A fitted model's guesses for real and hypothetical materials (not simulated directly):

We ran an ML model of a dielectric-dependent hybrid+SOC on the interface of BiScxLu1−xO3 (x = 0.5) with LaAlxIn1−xO3 (x = 0.5) on BaSnO3(001) (remark: this method failed a lab check) and found that its band offset CBM(LaAl0.5In0.5O3) − CBM(BiSc0.5Lu0.5O3) is 1.6 eV.

When the interface of SrxPb1−xTiO3 (x = 0.5) with KxAg1−xSbO3 (x = 0.5) on SrTiO3(001) is calculated with an ML model of a dielectric-dependent hybrid+SOC (remark: this method failed a lab check), the band offset CBM(K0.5Ag0.5SbO3) − CBM(Sr0.5Pb0.5TiO3) is -2.1 eV.

When the interface of β-(AlxIn1−x)2O3 (x = 0.75) with β-Al1.25In0.25Ga0.5O3 on β-Ga2O3(010) is calculated with an ML model of a dielectric-dependent hybrid+SOC (remark: this method failed a lab check), the band offset CBM(β-Al1.25In0.25Ga0.5O3) − CBM(β-Al1.5In0.5O3) is -0.1 eV.

We ran an ML model of a dielectric-dependent hybrid+SOC on the interface of potassium tantalate with silver antimonate on SrTiO3(001) (remark: this method failed a lab check) and found that its band offset CBM(AgSbO3) − CBM(KTaO3) is -2.1 eV.